Calculated results with some random noise added

| Formula | System | Functional | Remark | Pair binding energy at total charge +6 [eV] |
|---|---|---|---|---|
| corundum (Al2O3) | C on O's site next to C on O's site | approximate HSE06 | C_O–C_O(+6) may not be converged; a level of C_O–C_O may be missing | 0.07 |